Estimated by a model fitted to DFT

| Crystal | Functional | Remark | Result |
|---|---|---|---|
| Fd-3m ZrMo2(110) on Ia-3 Dy2O3(110) | surrogate r2SCAN+rVV10 | this method failed a lab check: work of separation | work of separation (WoS) 2.29 J/m2 |
| monoclinic SrAl$_{4}$O$_{7}$(100)/trigonal SrMg$_{2}$N$_{2}$(10$\bar{1}$1) | surrogate r2SCAN+rVV10 | - | work of separation (WoS) 0.87 J/m2 |
| I4/mmm TiAl3(101) on Pm-3m FeRh(110) | surrogate r2SCAN+rVV10 | - | work of separation (WoS) 3.69 J/m2 |
| cubic YPo(100)/fcc Au(111) | surrogate r2SCAN+rVV10 | - | work of separation (WoS) 1.99 J/m2 |
| Pbcn W2C(101) on P63/mmc Tb(0001) | surrogate r2SCAN+rVV10 | - | work of separation (WoS) 4.38 J/m2 |
| MoB$_{2}$(01$\bar{1}$2) (rhombohedral MoB$_{2}$ type)/Ni(111) interface | surrogate r2SCAN+rVV10 | this method has passed no lab check, and failed one on pairs that react | interfacial cleavage energy 3.88 J/m2 |
| tetragonal Ba$_{2}$Nb$_{5}$O$_{9}$(001)/orthorhombic SrN$_{6}$(001) | surrogate r2SCAN+rVV10 | this method failed a lab check: work of separation | work of separation (WoS) 1.05 J/m2 |
| Fm-3m Al(111) on R-3m Ti5Al2C3(0001) | surrogate r2SCAN+rVV10 | - | work of separation (WoS) 3.69 J/m2 |